These calculated values have been blurred a little, so none is exact

{"formula": "monoclinic HfO2", "sg": "P21/c", "case": "Ba substituting for Hf paired with a C atom occupying an O site", "xc": "approximate HSE06", "equilibrium binding energy at the conduction band's bottom [eV]": -1.96}